ML-DFT (r2SCAN) gives LaMn2SiN (space group Cmcm) a Young's modulus (Y) of 178 GPa.
ML-r2SCAN+rVV10 predicts that Si7B4Sb7H17 (space group P21) has a Young's modulus (Y) of 23.9 GPa.